# Machine-learning estimates for materials that may not exist

With ML-r2SCAN, we obtain for PrGaO3 in R-3c an average linear thermal expansion coefficient at room temperature of 9.2 ppm/°C.